However they are worded, all statements below give machine-learned estimates of the named method's results, not calculations or measurements. Some random noise has been added.

Q: What is the ML-DFT-r2SCAN relaxed work of separation for B-terminated HfB2 (0001) coated with Ag (111), with 11.8 H atoms per square nanometre at the boundary (remark: not checked against measurements)? A: 0.36 J m⁻².
For reference, the ML-r²SCAN+rVV10 relaxed separation work (lower of the values for leaving the impurity on the film or on the substrate) for Au (111) on TaSi2 (11-21) with B at 3.5 atoms per nm² trapped beneath the film (remark: this method has passed no lab check, and failed one on pairs that react) is 2.54 J m⁻².
In ML-r²SCAN+rVV10, the relaxed interfacial work of separation associated with W (110) on B-terminated W2B (001) with 4.9e14 atoms/cm² of S trapped beneath the film (remark: this method has passed no lab check, and failed one on pairs that react) is 1.2 J m⁻².
Based on ML-r²SCAN+rVV10, the relaxed separation energy per unit area for Sn (100) in contact with B-terminated HfB2 (0001) across an interface containing an amount of C equivalent to 0.70 ML (remark: this method has passed no lab check, and failed one on pairs that react) is estimated at about 1.73 J m⁻².
Applied to a film of In (101) on N-terminated tungsten carbide-structured TaN (0001) with 9.0 atoms of O per square nanometre at the interface (remark: this method has passed no lab check, and failed one on pairs that react), ML-r²SCAN+rVV10 gives the impurity-modified work of separation as 1.96 J m⁻².
The ML-r²SCAN+rVV10 prediction for the relaxed separation energy per unit area of the W (110)/S-terminated Ti2SC (0001) boundary decorated with F at a dose of 1.4e15 cm^-2 (remark: this method has passed no lab check, and failed one on pairs that react) is 0.34 J m⁻².
Evaluating the film-substrate work of separation (including relaxation, with the impurity remaining on the surface where it is more stable) for the Au (001)/TaB (101) interface after the addition of 2.5e14 atoms/cm² of C (remark: this method has passed no lab check, and failed one on pairs that react) with ML-r²SCAN+rVV10 gives 2.55 J m⁻².
When Ag (001)/SrMoO3 (110) with 9.8 B atoms per square nanometre between film and substrate (remark: not checked against measurements) is treated with ML-DFT-r2SCAN, the interfacial work of separation is 1.3 J m⁻².
The entry for Li (110) deposited over a sheet density of 1.3e15 Mn atoms per cm² on ZnO (10-10) (remark: this method failed a lab check: a work of adhesion's change between two substrates) records the ML-r²SCAN+rVV10 work of separation as about 1.5 J m⁻².
The predicted relaxed separation work for a film of Ag (111) on Ta2O5 (100) with O at a dose of 9.4e14 cm^-2 at the interface (remark: this method failed a lab check: a work of adhesion's change between two substrates), using ML-r²SCAN+rVV10, is 0.71 J m⁻².
For Pt (111) in contact with Ti-terminated Ti2AlC (0001) across an interface containing 7.1 atoms of Cl per square nanometre (remark: this method has passed no lab check, and failed one on pairs that react), the relaxed work of separation expected from ML-r²SCAN+rVV10 is about 0.3 J m⁻².
For reference, the ML-DFT-r2SCAN relaxed adhesion energy (work per area to split the interface, minimized over which surface keeps the impurity) for the Al (001)/ReB2 (10-10) boundary decorated with 9.3e14 atoms/cm² of O (remark: not checked against measurements) is 1.9 J m⁻².
Method: ML-DFT-r2SCAN; property: impurity-modified work of separation; structure: Cu3Au (111) on IrO2 (110) with Cl at a dose of 6.7e14 cm^-2 trapped beneath the film (remark: not checked against measurements); value: 0.37 J m⁻².
For the interface between Ir (111) and OsB2 (110) containing 6.0e14 atoms/cm² of O (remark: not checked against measurements), the separation energy per unit area (after relaxation, impurity kept on the side that minimizes the energy) expected from ML-DFT-r2SCAN is about 1.4 J m⁻².
The table lists the ML-r²SCAN+rVV10 relaxed film-substrate work of separation for the interface between Ir (001) and RuO2 (110) containing C at 0.45 monolayer coverage (remark: this method has passed no lab check, and failed one on pairs that react) as 1.75 J m⁻².
For a system consisting of the Ir (001)/Pd2Si (0001) interface after the addition of 4.6e14 atoms/cm² of Cl (remark: this method has passed no lab check, and failed one on pairs that react), the ML-r²SCAN+rVV10 relaxed separation energy per unit area is 1.3 J m⁻².
According to ML-r²SCAN+rVV10, the relaxed separation work (lower of the values for leaving the impurity on the film or on the substrate) for a film of Au (111) on MoB (112) with N impurities at 9.5e14 cm⁻² at the interface (remark: this method has passed no lab check, and failed one on pairs that react) equals 1.02 J m⁻².
The ML-DFT-r2SCAN value of the relaxed work of separation (impurity left on the energetically preferred surface) for the Fe (110)/Co-terminated CoSi (111) stack with 9.0 B atoms per square nanometre between the layers (remark: not checked against measurements) is 4.4 J m⁻².
